Machine-learning estimates, not calculations

According to ML-predicted r²SCAN+rVV10, the orthorhombic NiSi(111)/tetragonal In(101) interface has a work of separation W_sep of 2.3 J m-2. According to ML-predicted r²SCAN+rVV10, the cubic CeO2(111)/orthorhombic YF3(101) interface has a work of separation W_sep of 1 J m-2. According to ML-predicted r²SCAN+rVV10, the tetragonal Rb2HgO2(001)/cubic RuSi(100) interface has a work of separation W_sep of 0.4 J m-2. At the ML-predicted r²SCAN+rVV10 level, Cmcm CaAg(010) on P6/mmm Li3N(11-20) (remark: this method failed a lab check: work of separation) shows a work of separation W_sep of 1.3 J m-2. According to ML-predicted r²SCAN+rVV10, I4/mcm Mo5Si3(101) on P63/mmc Ta4AlC3(0001) has a work of separation W_sep of 4.6 J m-2. At the ML-predicted r²SCAN+rVV10 level, Pm-3m BaMoO3(110) on Fd-3m Si(100) (remark: this method failed a lab check: work of separation) shows a work of separation W_sep of 2.7 J m-2. According to ML-predicted r²SCAN+rVV10, the orthorhombic NiB(111)/tetragonal Mo2N(100) interface has a work of separation W_sep of 3.5 J m-2. According to ML-predicted r²SCAN+rVV10, P63/mmc Ta4AlC3(0001) on P63/mmc NbSe2(0001) has a work of separation W_sep of 2.4 J m-2. At the ML-predicted r²SCAN+rVV10 level, the rhombohedral Sb(0001)/cubic V(100) interface shows a work of separation W_sep of 2.5 J m-2. At the ML-predicted r²SCAN+rVV10 level, the cubic Al(111)/rhombohedral KLaTe2(0001) interface (remark: this method failed a lab check: work of separation) shows a work of separation W_sep of 0.2 J m-2. At the ML-predicted r²SCAN+rVV10 level, P6/mmm ScB2(11-20) on P6/mmm LaCu2(0001) shows a work of separation W_sep of 3.2 J m-2. At the ML-predicted r²SCAN+rVV10 level, the cubic Ca(110)/orthorhombic CdP2(100) interface (remark: this method failed a lab check: work of separation) shows a work of separation W_sep of 1.7 J m-2.